Approximate values from a learned model (not first-principles results)

With ML-r2SCAN meta-GGA, we obtain for Fe₂Ni₃ZnSi₄ (space group P4̄m2, tetragonal) a predicted band gap of 0.00 eV. With ML-r2SCAN+U, we obtain for TcO₂ (technetium dioxide) (space group Pbcn, orthorhombic) a predicted band gap of 0.89 eV. With ML-r2SCAN+rVV10, we obtain for Co4Te13PdAu2 (space group C2/m) a predicted band gap of 0.00 eV. Calculations on CdP3 (space group P21212) with ML-r2SCAN+rVV10 yield a predicted band gap of 1.17 eV. Calculations on Li₁₁Mg₈N₉ (space group P1, triclinic) with ML-r2SCAN meta-GGA yield a predicted band gap of 2.41 eV. With ML-r2SCAN+rVV10, we obtain for NaBaMgInTe₃ (space group R3m, rhombohedral) a predicted band gap of 1.54 eV. With ML-r2SCAN meta-GGA, we obtain for Ca8Sr23ScO32 (space group P4/mmm) a predicted band gap of 0.00 eV. With ML-r2SCAN meta-GGA, we obtain for Y5Zn3GaSnRh2 (space group I4/mcm) a predicted band gap of 0.00 eV. With ML-r2SCAN meta-GGA, we obtain for Nb2VBi (space group P42/mmc) a predicted band gap of 0.00 eV. With ML-r2SCAN meta-GGA, we obtain for BaCa (space group P4/nmm) a predicted band gap of 0.00 eV. With ML-r2SCAN meta-GGA, we obtain for SnCo12Pt3 (space group P4/mmm) a predicted band gap of 0.00 eV. With ML-r2SCAN meta-GGA, we obtain for La₃Zr₈Al₂Ge₃B₈ (space group P6̄m2, hexagonal) a predicted band gap of 0.00 eV.